These calculated values have been blurred a little, so none is exact.

In the approximate r²SCAN+rVV10 description of hexagonal Ti2AlC (0001) on a monoclinic In2Ge2O7 (110) substrate (remark: this method failed a lab check: work of separation), the separation work is about 4.34 J/m^2.
For the ideal work of separation (W_sep) of the Zr-terminated ZrB2 (0001)/Mg (0001) interface, approximate r²SCAN+rVV10 yields 2.2 J/m^2.
Modelling hexagonal ScB2 (0001) on an α-Al (111) substrate with approximate r²SCAN+rVV10, one finds that the separation work is about 3.12 J/m^2.
If you need the ideal work of separation (W_sep) for the CaO (110)/RuAl (110) interface (remark: this method failed a lab check: a work of adhesion's change between two substrates), approximate r²SCAN+rVV10 gives 2.5 J/m^2.
The approximate r²SCAN+rVV10 separation work for TiSi2 (021) (Cmcm) on a rhombohedral LaAlO3 (11-20) substrate (remark: this method failed a lab check: work of separation) is about 1.17 J/m^2.
We consider the CaWO4 (001)/Rh (001) interface (remark: this method failed a lab check: a work of adhesion's change between two substrates), for which the approximate r²SCAN+rVV10 ideal work of separation (W_sep) is 1.3 J/m^2.
In the case of Ta(110) on TiSi-ended Ti5Si3(0001) (Mn5Si3 structure), the ideal work of separation (W_sep) from approximate r²SCAN+rVV10 is 4.5 J/m^2.
The approximate r²SCAN+rVV10 value of the separation work for cubic ZnFe2O4 (100) on a cubic MgAl2O4 (100) substrate is about 5.40 J/m^2.
The value we adopt for the approximate r²SCAN+rVV10 separation work of monoclinic HfO2 (10-1) on a cubic YN (100) substrate is about 2.21 J/m^2.
Applied to I4/mmm Ba4Sb2O(101) on C2/c Y2SiO5(11-1), approximate r²SCAN+rVV10 gives the separation work as 1.2 J/m^2.
The approximate r²SCAN+rVV10 prediction for the separation work of rhombohedral RbSmO2 (0001) on a cubic ZrO2 (111) substrate is about 0.26 J/m^2.
In approximate r²SCAN+rVV10, the separation work associated with Pnma Ni2Si(100) on I41/a SrZnF4(112) (remark: this method failed a lab check: work of separation) is about 1.09 J/m^2.
With approximate r²SCAN+rVV10, the ideal work of separation (W_sep) for the Si2N2O (010)/Zn (0001) interface (remark: this method failed its lab check) is about 0.71 J/m^2.
We consider Im-3m Fe(110) on P6/mmm NbAu2(11-20), for which the approximate r²SCAN+rVV10 separation work is 4.96 J/m^2.
The approximate r²SCAN+rVV10 ideal work of separation (W_sep) for the W2C (111)/Sn (100) interface is 2.1 J/m^2.
What does approximate r²SCAN+rVV10 give for the separation work of monoclinic CoGe (001) on an orthorhombic Rb2Se3 (010) substrate (remark: this method failed a lab check: work of separation)? about 1.42 J/m^2.
The ideal work of separation (W_sep) that approximate r²SCAN+rVV10 assigns to the CaF2 (110)/Ru (0001) interface (remark: this method failed a lab check: a work of adhesion's change between two substrates) is about 0.84 J/m^2.
If approximate r²SCAN+rVV10 is used for cubic SiGe (110) on a cubic Y2O3 (110) substrate, the resulting separation work is about 1.7 J/m^2.
